Learned estimates of DFT results for possibly hypothetical materials

Crystal, Space group, System, Functional, Remark, Result
SmB2C2, P4/mbm, -, "ML-r2SCAN, quasi-harmonic to first order", -, mean linear thermal expansion at 300 K by r2SCAN 6.2 10⁻⁶/K
Al2NiV3C, Fd-3m, -, ML-DFT (r2SCAN), -, predicted band gap 0.00 eV
a-Ga9S15Sb12Se32Si32, -, -, ML-r2SCAN+D3, a learned potential made the glass, formation energy -0.28 eV/atom
Ga2AsSb with an a-Ho2O3 overlayer, -, -, ML-r2SCAN with hybrid band edges, a learned potential made the glass; this method failed a lab check; 4f levels left out, electron barrier 2.15 eV
InGaAs (68.75% In)/InGaAs (56.25% In) heterojunction on a (001) InP substrate, -, -, ML-HSE06 + SOC, this method failed a lab check, hole barrier from the first layer into the second 0.04 eV
SiO2 (silica), Cm, "(111) facet, from the bulk band edges", ML-DFT (r2SCAN), -, ionization energy 9.46 eV
amorphous Ti49Pb42Bi9 oxide, -, -, ML-r2SCAN+rVV10, a learned potential made the glass, formation energy -2.47 eV/atom
Sc3IrGa3, C2/m, -, ML-DFT (r2SCAN), -, plasma frequency 2.69 eV
V3Sn/ZnO(0001) interface, -, -, ML-DFT (r2SCAN), -, interface energy -1.23 J/m²
Cu2Se3, P2/m, (111) surface, ML-r2SCAN+rVV10, -, surface energy 0.38 J/m2
TaHgRbBr6, P-31c, -, ML-r2SCAN+rVV10, -, mean electron effective mass 5.4 m_e
LaIn2SiSnBO10, P31, -, "ML-r2SCAN, quasi-harmonic to first order", -, mean linear thermal expansion at 300 K by r2SCAN 5.0 10⁻⁶/K
Ti4NdPb2NaO12, Pm, -, ML-hybrid DFT (HSE06), -, electronic permittivity 5.39
a-La0.52Ti0.41Si0.07O1.74, -, -, ML-r2SCAN+rVV10, a learned potential made the glass, Young's modulus 90 GPa
a-Al0.49Zr0.39Hf0.08Y0.04O1.735, -, -, ML-r2SCAN+rVV10, a learned potential made the glass, formation energy -3.48 eV/atom
Al0.5625Ga0.4375As0.9375Sb0.0625/In0.5625Al0.1875Ga0.25As heterojunction on a (001) InP substrate, -, -, ML-HSE06 + SOC, this method failed a lab check, hole barrier from the first layer into the second 0.03 eV
F-43m CuI(110) on Pnma BaCO3(100), -, -, ML-r2SCAN+rVV10, this method failed a lab check, work of separation 0.37 J/m²
CsGaMnO(PO4)2·H2O, P21/c, -, ML-r2SCAN+U, -, predicted band gap 2.98 eV
K0.5Ag0.5NbO3/CaTiO3 heterojunction on a (001) SrTiO3 substrate, -, -, an ML model of a dielectric-dependent hybrid + SOC, this method failed a lab check, electron barrier from the first layer into the second 0.77 eV
WInTa, F-43m, -, ML-DFT (r2SCAN), -, formation energy 0.25 eV/atom
"Fm-3m Ag(110) contact on R-3m YOF(0001), coincidence cell 2", -, -, ML-r2SCAN+rVV10 with HSE06 band edges, this method failed a lab check, electron barrier 2.72 eV
AlIn3NaP3TeS, Imm2, -, ML-hybrid DFT (HSE06), -, predicted band gap 1.47 eV
MgAsP, P41212, (101) surface, ML-DFT (r2SCAN), -, surface energy 0.71 J/m2
Bi2NiCuHo12P2, P3m1, -, "ML-r2SCAN, from the Fermi surface", -, mean plasma frequency 1.66 eV
Fe5Ti4Gd, P4/m, -, ML-DFT (r2SCAN), -, phonon-limited resistivity at 300 K 26.5 μΩ cm
LaNi3 on AlGaN2(000-1), -, -, ML-DFT (r2SCAN), -, interface energy 0.71 J/m²
P-4m2 AlInP2(112) [zincblende (110)] on I4/mmm Sr2TiO4(001), -, -, ML-r2SCAN+rVV10, this method failed a lab check, work of separation 0.96 J/m²
Mo3Si on InAlAs2(001), -, -, ML-DFT (r2SCAN), -, interface energy 1.49 J/m²
MgCdSe2, I-42d, V on Mg's site, ML-r2SCAN with HSE06 band edges, further charges may be stable, transition level above valence band (+1/0) 1.82 eV
"crystalline TcIrN2 electrode on a-Al2O3, interfacial oxygen 2 nm⁻²", -, -, ML-DFT (r2SCAN), a learned potential made the glass, unrelaxed work of separation 2.18 J/m²
a-As37Ge28S13Se22, -, -, ML-r2SCAN+rVV10, a learned potential made the glass, formation energy -0.05 eV/atom
LuSi/ZnTe(001) interface, -, -, ML-DFT (r2SCAN), -, interface energy 0.08 J/m²